Estimates for ideal, clean interfaces

ML-predicted r²SCAN+rVV10 gives P-6m2 LiPd(0001) on a P-3m1 MgBe2N2(10-11) substrate (remark: this method failed a lab check: work of separation) a work of separation of 1.1 J/m².
ML-predicted r²SCAN+rVV10 gives Li(110) on Ti-ended Ti3SiC2(0001) (312 MAX structure) (remark: this method has passed no lab check, and failed one on pairs that react) a work of separation of 1.9 J/m².
ML-predicted r²SCAN+rVV10 gives P-4m2 HgCdTe2(100) [zincblende (110)] on R-3m CaCN2(01-12) a work of separation of 0.3 J/m².
ML-predicted r²SCAN+rVV10 gives P6/mmm YbSi2(10-11) on a P63/mmc Ti2InN(0001) substrate a work of separation of 3.5 J/m².
ML-predicted r²SCAN+rVV10 gives FeB-structured ZrSi(111) with a Zr(0001) overlayer (remark: this method has passed no lab check, and failed one on pairs that react) a work of separation of 3.4 J/m².
ML-predicted r²SCAN+rVV10 predicts that Im-3m Ir3Ge7(110) on Imm2 Cu2GeTe3(121) has a work of separation of 1.5 J/m².
ML-predicted r²SCAN+rVV10 predicts that Ia-3 Mg3P2(110) on a Pm-3m RbGeI3(110) substrate has a work of separation of 0.7 J/m².
ML-predicted r²SCAN+rVV10 predicts that P63/mmc Zr(10-11) on a R-3m Sb2Te3(0001) substrate (remark: this method failed a lab check: work of separation) has a work of separation of 2.6 J/m².
ML-predicted r²SCAN+rVV10 predicts that Fm-3m Co2MnSn(100) on a Pm-3m FeRh(110) substrate has a work of separation of 4.1 J/m².
ML-predicted r²SCAN+rVV10 predicts that P63/mmc Ti3SiC2(10-12) on a P63/mmc Ru(10-11) substrate has a work of separation of 4.5 J/m².
ML-predicted r²SCAN+rVV10 predicts that Al-ended 211 MAX-structured Ta2AlC(0001) with a Pt(001) overlayer (remark: this method has passed no lab check, and failed one on pairs that react) has a work of separation of 5.8 J/m².
ML-predicted r²SCAN+rVV10 gives Fm-3m Cs2SnCl6(111) on a Fm-3m Rb2O(111) substrate a work of separation of 0.4 J/m².
ML-predicted r²SCAN+rVV10 gives Mo-ended A15-structured Mo3Si(110) with an Au(111) overlayer (remark: this method has passed no lab check, and failed one on pairs that react) a work of separation of 3.4 J/m².
ML-predicted r²SCAN+rVV10 predicts that I4/mcm Nb5Ge3(211) on a P63/mmc TlInS2(0001) substrate (remark: this method failed a lab check: work of separation) has a work of separation of 1.2 J/m².
ML-predicted r²SCAN+rVV10 predicts that Fm-3m Pd(100) on a P63/mmc Nb2GaC(10-10) substrate has a work of separation of 3.3 J/m².
ML-predicted r²SCAN+rVV10 gives Cmcm TaB(001) on P63/mmc BaAgSb(0001) (remark: this method failed a lab check: work of separation) a work of separation of 0.9 J/m².
ML-predicted r²SCAN+rVV10 gives Ca(001) on Y-ended YB2(0001) (aluminium diboride structure) (remark: this method has passed no lab check, and failed one on pairs that react) a work of separation of 1.3 J/m².
ML-predicted r²SCAN+rVV10 predicts that P6/mmm YSi2(10-10) on a Pnma YScO3(001) substrate (remark: this method failed a lab check: work of separation) has a work of separation of 1.4 J/m².
ML-predicted r²SCAN+rVV10 gives Fd-3m Fe3O4(111) on a P63/mmc Cd(0001) substrate a work of separation of 1.4 J/m².
ML-predicted r²SCAN+rVV10 gives P6/mmm ScB2(11-20) on a Fm-3m TiN(100) substrate a work of separation of 2.2 J/m².
ML-predicted r²SCAN+rVV10 gives P-62m Pt2Ge(11-21) on a P63/mmc Zr3Al3C5(0001) substrate a work of separation of 3.3 J/m².
ML-predicted r²SCAN+rVV10 predicts that Pmmn Cu3Al(021) on a P42/ncm AuBr(001) substrate (remark: this method failed a lab check: work of separation) has a work of separation of 0.5 J/m².
ML-predicted r²SCAN+rVV10 predicts that P41212 Ti5Si4(001) on a C2/m Pt3Si(110) substrate has a work of separation of 4.3 J/m².
ML-predicted r²SCAN+rVV10 predicts that Fd-3m Si(111) on a P-3m1 MgI2(0001) substrate has a work of separation of 0.3 J/m².
ML-predicted r²SCAN+rVV10 predicts that I-4 Ni3P(110) on a Pm-3m Ni3Si(110) substrate has a work of separation of 3.6 J/m².
ML-predicted r²SCAN+rVV10 predicts that Fm-3m Pt(110) on a Fm-3m Th(100) substrate has a work of separation of 5.8 J/m².
ML-predicted r²SCAN+rVV10 predicts that I-4 Ni3P(110) on a Pm-3n W(110) substrate has a work of separation of 4.4 J/m².
ML-predicted r²SCAN+rVV10 gives P63/mmc Ti(0001) on a P6/mmm ThIr5(0001) substrate a work of separation of 6.8 J/m².
ML-predicted r²SCAN+rVV10 predicts that Cmcm SrSn(001) on a P-3m1 Nd2O2Se(01-11) substrate (remark: this method failed a lab check: work of separation) has a work of separation of 0.6 J/m².
ML-predicted r²SCAN+rVV10 gives Pm-3m VIr3(100) on I-43m Li3NbO4(100) (remark: this method failed a lab check: work of separation) a work of separation of 1.4 J/m².
ML-predicted r²SCAN+rVV10 gives Pmmn Cu3Al(001) on an I-42d CuAlSe2(110) substrate (remark: this method failed a lab check: work of separation) a work of separation of 1.1 J/m².
ML-predicted r²SCAN+rVV10 predicts that Im-3m Nb(100) on a Pm-3m CsCl(100) substrate (remark: this method failed a lab check: work of separation) has a work of separation of 0.7 J/m².